Machine-learning estimates, not calculations

HfO2 (Pca21), B on Hf's site next to Nb on Hf's site; ML-HSE06 (remark: shallow levels aren't counted); transition level above valence band (-5/-6): 6.06 eV
α-Al2O3, complex of a niobium atom occupying an aluminum site and a vacancy on the oxygen site; estimated HSE06 (remark: shallow levels aren't counted); +4/+2 charge-state transition energy above the VBM: 2.37 eV
monoclinic ZrO2, Si_Zr-Te_O pair; estimated HSE06 (remark: shallow levels aren't counted); ε(0/-2) − E_V: 5.01 eV